Estimates for ideal, clean interfaces

With estimated r2SCAN+rVV10, we obtain for a Sr(10-10) (P63/mmc)/ZrB12(110) (Fm-3m) junction a work of separation of 2.74 J/m².
With estimated r2SCAN+rVV10, we obtain for a MgCu2(110) (Fd-3m)/Ti(10-10) (P63/mmc) junction a work of separation of 3.57 J/m².
Calculations on a NiGe(001) (Pnma)/Sr2TiO4(001) (I4/mmm) junction with estimated r2SCAN+rVV10 (remark: this method failed a lab check: work of separation) yield a work of separation of 0.96 J/m².
Calculations on a Hf(10-10) (P63/mmc)/Ag2GeS3(100) (Cmc21) junction with estimated r2SCAN+rVV10 (remark: this method failed a lab check: work of separation) yield a work of separation of 2.94 J/m².
With estimated r2SCAN+rVV10, we obtain for P63/mcm Y5Ge3(0001) on Fm-3m Ag(100) a work of separation of 2.03 J/m².
With estimated r2SCAN+rVV10, we obtain for an As2Te3(001) (C2/m)/MgI2(0001) (P-3m1) junction a work of separation of 0.2 J/m².
Calculations on Pm-3m TbHg(110) on I-42d AgGaS2(101) with estimated r2SCAN+rVV10 (remark: this method failed a lab check: work of separation) yield a work of separation of 1.85 J/m².
Calculations on P6/mmm AlB2(10-12) on P-3m1 Ta2C(10-10) with estimated r2SCAN+rVV10 yield a work of separation of 4.73 J/m².
With estimated r2SCAN+rVV10, we obtain for a FePt(001) (P4/mmm)/CoGe2(110) (Cmce) junction a work of separation of 4.12 J/m².
With estimated r2SCAN+rVV10, we obtain for a PbS(100) (Fm-3m)/CdSe(100) (F-43m) junction a work of separation of 0.58 J/m².
With estimated r2SCAN+rVV10, we obtain for Zn(0001) on CaO(001) (rock salt structure) (remark: this method failed a lab check: a work of adhesion's change between two substrates) a work of separation of 0.75 J/m².
With estimated r2SCAN+rVV10, we obtain for a FeCo(110) (Pm-3m)/GaAs(111)B (F-43m) junction (remark: this method failed a lab check: work of separation) a work of separation of 2.56 J/m².
With estimated r2SCAN+rVV10, we obtain for P63/mmc Ru(10-10) on F-43m CdTe(110) (remark: this method failed a lab check: work of separation) a work of separation of 1.94 J/m².
With estimated r2SCAN+rVV10, we obtain for Pm-3m Pd3Sn(111) on Pm-3n V3Ge(100) a work of separation of 3.27 J/m².
Calculations on Fm-3m NbN(100) on Pbcn FeAl3Si2(001) with estimated r2SCAN+rVV10 yield a work of separation of 2.58 J/m².
Calculations on P63/mmc Pt2B(10-10) on Immm Li2PdO2(011) with estimated r2SCAN+rVV10 (remark: this method failed a lab check: work of separation) yield a work of separation of 1.03 J/m².
With estimated r2SCAN+rVV10, we obtain for a CuAu(101) (P4/mmm)/CrB(010) (Cmcm) junction a work of separation of 3.31 J/m².
With estimated r2SCAN+rVV10, we obtain for a RuB2(100) (Pmmn)/NdSe2(10-2) (P21/c) junction (remark: this method failed a lab check: work of separation) a work of separation of 1.78 J/m².
Calculations on a ThNi2(10-10) (P6/mmm)/BaZnOS(010) (Cmcm) junction with estimated r2SCAN+rVV10 (remark: this method failed a lab check: work of separation) yield a work of separation of 1.28 J/m².
Calculations on I4/mmm Ca4Sb2O(001) on R-3c GaF3(10-14) with estimated r2SCAN+rVV10 yield a work of separation of 1.11 J/m².
With estimated r2SCAN+rVV10, we obtain for a FeNi3(110) (Pm-3m)/NbO(100) (Pm-3m) junction a work of separation of 4.3 J/m².
Calculations on a NbP(001) (I41md)/BaSi2O5(100) (Pnma) junction with estimated r2SCAN+rVV10 (remark: this method failed a lab check: work of separation) yield a work of separation of 0.67 J/m².
Calculations on a Cu2ZnSiTe4(110) (I-42m)/LaOBr(001) (P4/nmm) junction with estimated r2SCAN+rVV10 yield a work of separation of 0.21 J/m².
With estimated r2SCAN+rVV10, we obtain for an In(110) (I4/mmm)/RhSi(111) (P213) junction a work of separation of 2.58 J/m².